Compound; Space group; Case; Theory; IP [eV]
Ag3K4O6(4 0 -1) slab; C2/m, no. 12; from the bulk band edges; ML-r2SCAN meta-GGA; 3.74
BaSr2P2O8; R-3; (01-15) surface, from the bulk band edges; ML-HSE06 hybrid DFT; 7.76